Estimates for ideal, clean interfaces

Compound & Method & Remark & Work of separation [J/m^2] \\
\hline
Co$_2$MnSn (111) on a Ni$_3$Ge (110) substrate & estimated r2SCAN+rVV10 & - & 4.63 \\
Mo$_3$Ge (110) on a hexagonal CdS (11$\bar{2}$0) substrate & estimated r2SCAN+rVV10 & this method failed a lab check: work of separation & 2.28 \\